Estimated by a model fitted to DFT

Crystal  Space group  Case  Functional  Remark  Result
hexagonal La2O3  -  nearest-neighbor pair of an extra, interstitial Li atom and a F_O substitution  estimated HSE06  -  binding energy (positive if they attract) (between neutral defects) 0.45 eV
CuAu-I ordered InGaAs2  P-4m2  complex of Br on the As site and substitutional Hf on the In sublattice, an ordered alloy  surrogate HSE06  shallow levels aren't counted  +3/+1 level relative to the VBM 0.39 eV
wurtzite AlN  P63mc  Re_Al-V_N complex  ML-HSE06  shallow levels aren't counted  +1/0 ionization level above the VBM 3.22 eV
HfZrO4  Pc  complex of an Al_Hf substitution and a tungsten atom occupying a hafnium site, an ordered alloy  ML-predicted HSE06  -  reaction energy gain for Al_Hf(-1) + W_Hf(-3) → Al_Hf–W_Hf(-4) -0.17 eV
monoclinic HfO2  P21/c  nearest-neighbor pair of a Mo atom occupying a Hf site and La at a Hf site  ML-predicted HSE06  -  binding energy (positive if they attract) (between neutral defects) 2.89 eV
tetragonal ZrO2  -  interstitial Co in charge state +3  ML-HSE06  -  hopping barrier for long-range diffusion 2.65 eV
YF3  Pnma  interstitially diffusing Fe carrying total charge +2, orthorhombic  surrogate r2SCAN  -  migration barrier 1.61 eV
Al2O3  -  W_Al + V_Al complex carrying total charge 0, corundum  ML-estimated HSE06  -  hopping barrier for long-range diffusion 2.9 eV
germanium-I  -  complex of the vanadium interstitial and the hydrogen interstitial  estimated DFT-HSE06  -  Eb (isolated defects minus complex) for H_i^- + vanadium_i^2+ → (H_i–vanadium_i)^+ 1.72 eV
ceria (CeO2)  Fm-3m  N_O-Na_i complex  ML-HSE06  -  binding energy (attraction positive) for N_O(+1) + Na_i(+1) → N_O–Na_i(+2) 0.14 eV
beta-Ga2O3  -  nearest-neighbor pair of phosphorus at an oxygen site and nitrogen in place of one oxygen atom  ML-estimated HSE06  -  binding energy of the -2 complex -0.29 eV
sinoite (Si2N2O)  -  Ga_Si-V_O pair  ML-HSE06  -  fixed-charge binding energy (q = +1) 2.48 eV
α-quartz SiO2  -  interstitial Cu atom and a single Mg atom replacing Si side by side  estimated HSE06  shallow levels aren't counted  ε(-1/-3) above the valence band maximum 7.49 eV
zinc-blende ZnSe  -  complex of substitutional Ca on the Zn sublattice and F on the Se site  ML-estimated HSE06  -  binding energy of the -1 complex 0.83 eV
wurtzite GaN  -  nearest-neighbor pair of Te replacing a N atom and Fe on the Ga site  surrogate HSE06  shallow levels aren't counted  transition level for +1/0 relative to the VBM 1.96 eV
cubic BN  -  substitutional manganese on the boron sublattice paired with sulfur in place of one nitrogen atom  surrogate HSE06  -  fixed-charge binding energy for Mn_B(-1) + S_N(+1) → Mn_B–S_N(0) 1.07 eV